tetragonal Sn₂Co₆V₅Sc₂Sb₅ (I4̄m2) by ML-r2SCAN → formation energy -0.34 eV atom⁻¹
Co3RuSb8 (P2/m) by ML-r2SCAN → formation energy -0.13 eV atom⁻¹
orthorhombic TiO₅W (P2₁2₁2₁) by ML-r2SCAN → formation energy -2.70 eV atom⁻¹
monoclinic Y₂Hf (C2/m) by ML-r²SCAN+D4 → formation energy 0.07 eV atom⁻¹
orthorhombic Ru₂BiO₅ (Pnma) by ML-r2SCAN → formation energy -1.11 eV atom⁻¹
tetragonal Ru₃SrNaAs₃ (P4/nmm) by ML-r²SCAN+rVV10 → formation energy -0.64 eV atom⁻¹
monoclinic W₈Pd₁₆Cu₃Ga₆Ti₂Ta (C2/m) by ML-r2SCAN → formation energy -0.27 eV atom⁻¹
orthorhombic AlMg₄ (Immm) by ML-r2SCAN → formation energy 0.04 eV atom⁻¹